Estimates from a network trained on simulations for possibly hypothetical materials (not first-principles results).

Formula	Symmetry	Case	Theory	Result
MnIBr	P21/c	300 K	ML-r²SCAN+U+rVV10	κ_L (isotopically pure) 1.30 W m⁻¹ K⁻¹
NaHoO2	C2/c	-	ML-r²SCAN+rVV10	direction-averaged phonon thermal conductivity of the isotopically pure crystal at 300 K from the Boltzmann transport equation with r2SCAN 6.0 W m⁻¹ K⁻¹
Mn2GaO4	Imma	300 K	ML-r²SCAN+U+rVV10	κ_L (isotopically pure) 15.1 W m⁻¹ K⁻¹
NaZnAsO4	Pnma	-	ML-r2SCAN	direction-averaged phonon thermal conductivity of the isotopically pure crystal at 300 K from the Boltzmann transport equation with r2SCAN 2.56 W m⁻¹ K⁻¹
belovite-type NaSr3Gd(PO4)3F	-	300 K	ML-r2SCAN	κ_L (isotopically pure) 1.33 W m⁻¹ K⁻¹
NaBe2GaS4	P2/m	-	ML-r2SCAN	direction-averaged phonon thermal conductivity of the isotopically pure crystal at 300 K from the Boltzmann transport equation with r2SCAN 4.1 W m⁻¹ K⁻¹
HgI2-type ZnCl2	-	300 K	ML-r²SCAN+rVV10	κ_L (isotopically pure) 3.9 W m⁻¹ K⁻¹
Ca2SeBr2	P-3m1	-	ML-r²SCAN+rVV10	direction-averaged phonon thermal conductivity of the isotopically pure crystal at 300 K from the Boltzmann transport equation with r2SCAN 3.7 W m⁻¹ K⁻¹
Ba4Fe6O13	Iba2	300 K	ML-r2SCAN	κ_L (isotopically pure) 1.74 W m⁻¹ K⁻¹
Co2Ga3P3S3	Pmm2	300 K	ML-r2SCAN	κ_L (isotopically pure) 27.2 W m⁻¹ K⁻¹
BaAl4S7	Pmn21	300 K	ML-r2SCAN	κ_L (isotopically pure) 1.08 W m⁻¹ K⁻¹
BaCrO4	I41/a	at 300 K	ML-r2SCAN	κ_L (isotopically pure) 1.69 W m⁻¹ K⁻¹